Values estimated by a neural network for possibly hypothetical materials (not calculations).

Task: estimate the ML-HSE06+SOC result for Hg0.0625Zn0.9375S0.8125Te0.1875/Zn0.6875Mg0.3125S0.125Se0.875 on Ge(110) (remark: this method failed a lab check).
Answer: conduction band discontinuity ΔEc (positive if higher in Zn0.6875Mg0.3125S0.125Se0.875) 0.28 eV

Q: What does ML-HSE06+SOC give for the AlGaN (6.25% Al)/InN heterojunction, strained to Al0.4375Ga0.5625N (0001) (remark: this method failed a lab check)?
A: The conduction band discontinuity ΔEc (positive if higher in InN) is -1.46 eV.